monolayer SnS2 on Ta(110) | ML-r2SCAN+rVV10 | energy per unit area to separate the interface into unrelaxed slabs: 8.39 J/m2